The ML-estimated refractive index of Tm2CoSb2O9 (room temperature) is 1.89.
The ML-estimated refractive index of ClH6KO7 (room temperature) is 1.44.
The ML-estimated refractive index of Tl3PS3 (room temperature) is 2.98.
The ML-estimated refractive index of Sr2SiSe4 (space group Pnma) (room temperature) is 2.21.
The ML-estimated refractive index of GdNbO6Sr2 (room temperature) is 2.10.